Machine-learning estimates, not calculations

{"formula": "cuprous oxide (Cu2O)", "sg": "Pn-3m, No. 224", "case": "carbon-on-copper substitution adjacent to the oxygen vacancy", "xc": "ML-HSE06 hybrid DFT", "binding energy for EF = Ev + Eg/2 (positive = bound) [eV]": 0.39}
{"formula": "HZO (HfZrO4)", "sg": "Pc, No. 7", "case": "gallium-on-zirconium substitution adjacent to a sodium-on-zirconium substitution, an ordered alloy", "xc": "ML-HSE06 hybrid DFT", "binding energy for neutral pair from neutral constituents (positive = bound) [eV]": 1.1}
{"formula": "gallium arsenide (GaAs)", "case": "gallium on the arsenic site adjacent to interstitial sodium", "xc": "estimated HSE06 hybrid DFT", "binding energy for neutral pair from neutral constituents (positive = bound) [eV]": 1.45}
{"formula": "2H-tungsten diselenide", "case": "manganese-on-tungsten substitution adjacent to a tin-on-tungsten substitution", "xc": "surrogate HSE06 hybrid DFT", "binding energy for (Mn_W–Sn_W)[0] formed from Mn_W[1+] + Sn_W[1-] (positive = bound) [eV]": 0.46}
{"formula": "2H-tungsten disulfide", "case": "barium-on-tungsten substitution adjacent to a fluorine-on-sulfur substitution", "xc": "ML-estimated HSE06 hybrid DFT", "binding energy for (Ba_W–F_S)[0] formed from Ba_W[1-] + F_S[1+] (positive = bound) [eV]": 2.25}
{"formula": "4H-silicon carbide", "sg": "P6_3mc, No. 186", "case": "germanium-on-silicon substitution adjacent to a tellurium-on-silicon substitution", "xc": "surrogate HSE06 hybrid DFT", "binding energy for n-type limit, EF = Ec (positive = bound) [eV]": -0.05}
{"formula": "α-SnO", "sg": "P4/nmm", "case": "Hf on Sn's site next to interstitial Mn", "xc": "surrogate HSE06 hybrid DFT", "binding energy for neutral pair from neutral constituents (positive = bound) [eV]": 0.24}
{"formula": "diamond (carbon)", "case": "substitutional germanium impurity adjacent to interstitial sodium", "xc": "ML-HSE06 hybrid DFT", "binding energy for (Ge_C–Na_i)[1+] formed from Ge_C[0] + Na_i[1+] (positive = bound) [eV]": -0.12}
{"formula": "β-Si3N4", "sg": "P63/m", "case": "Ge on Si's site next to interstitial Mn", "xc": "ML-estimated HSE06 hybrid DFT", "binding energy for neutral pair from neutral constituents (positive = bound) [eV]": 0.33}
{"formula": "tetragonal germanium dioxide", "case": "potassium-on-germanium substitution adjacent to interstitial sodium", "xc": "ML-estimated HSE06 hybrid DFT", "binding energy for (K_Ge–Na_i)[1-] formed from K_Ge[2-] + Na_i[1+] (positive = bound) [eV]": 1.29}
{"formula": "IGZO (InGaZnO4)", "sg": "P2/m, No. 10", "case": "tantalum-on-gallium substitution adjacent to a tantalum-on-zinc substitution, an ordered alloy", "xc": "ML-estimated HSE06 hybrid DFT", "binding energy for neutral pair from neutral constituents (positive = bound) [eV]": -0.32}
{"formula": "α-quartz silica", "sg": "P3_221, No. 154", "case": "beryllium-on-silicon substitution adjacent to a scandium-on-silicon substitution", "xc": "surrogate HSE06 hybrid DFT", "binding energy for (Be_Si–Sc_Si)[3-] formed from Be_Si[2-] + Sc_Si[1-] (positive = bound) [eV]": -1.81}
{"formula": "zircon (ZrSiO4)", "case": "lithium-on-silicon substitution adjacent to interstitial nitrogen", "xc": "ML-predicted HSE06 hybrid DFT", "binding energy for (Li_Si–N_i)[3-] formed from Li_Si[3-] + N_i[0] (positive = bound) [eV]": 0.7}
{"formula": "bixbyite indium oxide", "case": "beryllium-on-indium substitution adjacent to a niobium-on-indium substitution", "xc": "estimated HSE06 hybrid DFT", "binding energy for (Be_In–Nb_In)[1+] formed from Be_In[1-] + Nb_In[2+] (positive = bound) [eV]": 1.03}
{"formula": "BN", "sg": "F-43m", "case": "Ti on B's site next to interstitial O", "xc": "surrogate HSE06 hybrid DFT", "binding energy for neutral pair from neutral constituents (positive = bound) [eV]": 1.45}
{"formula": "wurtzite ZnO", "sg": "P63mc", "case": "Be on Zn's site next to interstitial Li", "xc": "ML-HSE06 hybrid DFT", "binding energy for (Be_Zn–Li_i)[1+] formed from Be_Zn[0] + Li_i[1+] (positive = bound) [eV]": 0.21}